Surrogate-model predictions

We ran ML-predicted r²SCAN+rVV10 on the anti-anatase-structured Mo<sub>2</sub>N(100)–AgMg(110) interface (remark: this method has passed no lab check, and failed one on pairs that react) and found that its interfacial cleavage energy is 2.19 J/m2. When a BaNb<sub>7</sub>O<sub>9</sub>(001) [P4/mmm]/Li<sub>2</sub>PdO<sub>2</sub>(011) [Immm] junction is calculated with ML-predicted r²SCAN+rVV10 (remark: this method failed a lab check: work of separation), the work of separation (WoS) is 1.08 J/m2. We ran ML-predicted r²SCAN+rVV10 on a TaSe<sub>3</sub>(10-1) [P2<sub>1</sub>/m]/CuBr(111)A [F-43m] junction (remark: this method failed a lab check: work of separation) and found that its work of separation (WoS) is 0.35 J/m2. When the zircon-structured ScPO<sub>4</sub>(100)–Pt(001) interface is calculated with ML-predicted r²SCAN+rVV10 (remark: this method failed a lab check: a work of adhesion's change between two substrates), the interfacial cleavage energy is 0.76 J/m2.